formula  space group  functional  result
Pd7AuTe2  I4/mmm  ML-r2SCAN meta-GGA  plasma energy 4.4 eV
monoclinic CdCuB2IrCl8F6  C2/m, No. 12  ML-r2SCAN+rVV10  modulus of elasticity in shear 8 GPa